Estimated by a model fitted to DFT

BeO in P63mc, C migration by the vacancy mechanism, wurtzite, on O's site, paired with a vacancy of O, charge 0 by ML-predicted r²SCAN => migration barrier 3.11 eV
c-silicon, Be-Au pair (BeSi–AuSi) by ML-predicted HSE06 => association energy (energy released on pairing) for neutral defects 1.84 eV
hexagonal gallium nitride, vanadium in an interstitial position complexed with a Be substitutional on Ga by ML-HSE06 => association energy (energy released on pairing) for Fermi level in the middle of the gap 2.39 eV
zinc-blende InP in F-43m, F on P's site next to Si on P's site by ML-predicted HSE06 => association energy (energy released on pairing) for neutral defects 1.43 eV
wurtzite ZnO in P63mc, Al on Zn's site next to interstitial Zn by ML-predicted HSE06 => association energy (energy released on pairing) for Al_Zn^+1 + Zn_i^+2 → (Al_Zn–Zn_i)^+3 -1.08 eV
aluminum arsenide (AlAs) in F-43m, La_i migration, zinc-blende, triply positive by ML-estimated r²SCAN => migration barrier 1.55 eV
β-gallium oxide, Se-Nb pair (SeO–NbGa) by ML-HSE06 (remark: shallow levels aren't counted) => charge-state transition level (+6/+4) referenced to the VBM 0.27 eV
C in Fd-3m, Au on C's site next to interstitial C by estimated HSE06 => association energy (energy released on pairing) for Au_C^0 + C_i^0 → (Au_C–C_i)^0 4.71 eV
IGZO (InGaZnO4) in P2/m, Sc-Ga pair (ScIn–GaZn), ordered alloy phase by surrogate HSE06 => association energy (energy released on pairing) for Ga_Zn^+1 + Sc_In^0 → (Ga_Zn–Sc_In)^+1 0.03 eV
gallium phosphide (GaP) in F-43m, Be_i migration, zinc-blende, doubly positive by surrogate r²SCAN => migration barrier 0.81 eV
wurtzite aluminum nitride in P6_3mc, H-Be pair (H_i–Be_i) by surrogate HSE06 => association energy (energy released on pairing) for Be_i^+2 + H_i^-1 → (Be_i–H_i)^+1 2.23 eV
calcium fluoride (CaF2) in Fm-3m, Cr-Ni pair (Cr_i–Ni_Ca) by ML-estimated HSE06 => association energy (energy released on pairing) for Ni_Ca^+1 + Cr_i^+3 → (Ni_Ca–Cr_i)^+4 -0.65 eV
monoclinic zirconia, Ni-F pair (Ni_i–F_i) by ML-predicted HSE06 => association energy (energy released on pairing) for F_i^0 + Ni_i^+3 → (F_i–Ni_i)^+3 0.34 eV
MgO in Fm-3m, Na migration by the vacancy mechanism, rock-salt, on Mg's site, paired with a vacancy of Mg, charge -3 by ML-estimated HSE06 => migration barrier 1.94 eV
β-Si3N4 in P63/m, B on Si's site next to C on N's site by estimated HSE06 (remark: shallow levels aren't counted) => charge-state transition level (0/-1) referenced to the VBM 2.46 eV
ZB gallium arsenide, Fe-C pair (Fe_i–C_As) by surrogate HSE06 (remark: shallow levels aren't counted) => charge-state transition level (0/-1) referenced to the VBM 1.14 eV
diamond-cubic Ge in Fd-3m, Ca on Ge's site next to N on Ge's site by surrogate HSE06 (remark: shallow levels aren't counted) => charge-state transition level (+1/-1) referenced to the VBM 0.09 eV
c-indium oxide, vacancy-As pair (VO–AsIn) by ML-HSE06 (remark: shallow levels aren't counted) => charge-state transition level (+2/0) referenced to the VBM 2.54 eV
baddeleyite-type hafnium oxide, W-W pair (WHf–WHf) by surrogate HSE06 => association energy (energy released on pairing) for W_Hf^-1 + W_Hf^-1 + e⁻ → (W_Hf–W_Hf)^-3 0.33 eV
alumina (Al2O3) in R-3c, Se_i migration, corundum, net charge 0 by estimated r²SCAN => migration barrier 1.57 eV
zircon (ZrSiO4), Li-C pair (Li_i–C_i) by surrogate HSE06 (remark: shallow levels aren't counted) => charge-state transition level (+1/0) referenced to the VBM 4 eV
zinc-blende cadmium telluride, vacancy-Mg pair (VTe–MgCd) by surrogate HSE06 => association energy (energy released on pairing) for Fermi level in the middle of the gap 0.05 eV
3C-silicon carbide, Cu-vacancy pair (Cu_i–v_Si) by ML-HSE06 => association energy (energy released on pairing) for neutral defects 3.85 eV
CuAu-I ordered In0.5Ga0.5As in P-4m2, Cd-C pair (CdIn–CAs), ordered alloy phase by ML-estimated HSE06 => association energy (energy released on pairing) for C_As^-1 + Cd_In^-1 + h⁺ → (C_As–Cd_In)^-1 -0.25 eV
2H-WS2 in P63/mmc, Si on W's site next to Zr on W's site by ML-HSE06 => association energy (energy released on pairing) for Si_W^0 + Zr_W^-1 → (Si_W–Zr_W)^-1 0.42 eV
2H-tungsten diselenide in P6_3/mmc, Lu-Al pair (LuW–AlW) by ML-estimated HSE06 => association energy (energy released on pairing) for Al_W^-2 + Lu_W^-1 → (Al_W–Lu_W)^-3 -0.21 eV
HfZrO4 in Pc, B on Zr's site next to Zn on Hf's site, an ordered alloy by ML-HSE06 (remark: shallow levels aren't counted) => charge-state transition level (-1/-3) referenced to the VBM 1.64 eV
anatase titanium dioxide, Cl-In pair (Cl_i–In_Ti) by ML-estimated HSE06 => association energy (energy released on pairing) for Fermi level at the host's own trapped hole's level 0.36 eV
zinc-blende ZnTe, vacancy-La pair (VTe–LaZn) by estimated HSE06 => association energy (energy released on pairing) for neutral defects 0.78 eV
zinc selenide (ZnSe) in F-43m, Sn–vacancy pair moving on the Zn sublattice, zinc-blende, doubly negative by estimated HSE06 => migration barrier 1.64 eV
2H-molybdenum disulfide, Nb-B pair (NbMo–BMo) by estimated HSE06 (remark: shallow levels aren't counted) => charge-state transition level (0/-1) referenced to the VBM 0.19 eV
rhombohedral LaAlO3 in R-3c, Li on Al's site next to Li on Al's site by ML-HSE06 => association energy (energy released on pairing) for Li_Al^-2 + Li_Al^-1 → (Li_Al–Li_Al)^-3 -0.03 eV